Surrogate-model predictions for materials that may not exist (not calculations)

crystal & functional & remark & work of separation [J/m²] \\
\hline
I-4 ZnIn2Se4(100) on R-3m YOF(0001) & ML-r2SCAN+rVV10 & this method failed a lab check & 0.20 \\